Estimated by a model fitted to DFT

cubic diamond (carbon), complex formed by O on a lattice site and Cl on a lattice site (O(C)–Cl(C)) by surrogate HSE06 -> complex binding energy for Cl(C)²⁺ + O(C)⁰ ⇌ (Cl(C)-O(C))²⁺ (positive = bound) 4.74 eV